Compound & Symmetry & Case & Functional & Remark & Result \\
\hline
amorphous Hf49La35Mg16 oxide & - & - & ML-r²SCAN+rVV10 & a learned potential made the glass & Young's modulus E 112 GPa \\
Zn(0001) in contact with orthorhombic perovskite-structured CaTiO$_{3}$(100) & - & - & ML-r²SCAN+rVV10 with HSE06 band edges & - & n-type SBH 0.19 eV \\
rhombohedral KNaF$_{2}$ & R$\bar{3}$m & (10$\bar{1}$4) surface plane & ML-r²SCAN & - & VBM depth below vacuum 6.53 eV \\
Sr2Ta2O5N & P4/mmm & (101) surface & ML-r²SCAN & - & work function φ 2.58 eV \\
orthorhombic PbZrO$_{3}$(001) on rhombohedral RbDyO$_{2}$(0001), lattice match 2 & - & - & ML-r²SCAN+rVV10 & this method failed a lab check & interfacial work of separation 0.34 J/m² \\
film of γ′-Cu$_{3}$Al(100) on α-BaCu$_{2}$S$_{2}$(101) & - & - & ML-r²SCAN+rVV10 with HSE06 band edges & this method failed a lab check & n-type SBH 1.20 eV \\
a-Al$_{2}$O$_{3}$ with a Ca$_{3}$Lu overlayer & - & - & ML-r²SCAN & a learned potential made the glass & work per unit area to separate the interface without relaxation 3.17 J/m² \\
orthorhombic Ta$_{4}$Hf$_{3}$Ba$_{8}$O$_{24}$ & Cmm2 & - & ML-r²SCAN & - & heat of formation -3.46 eV per atom \\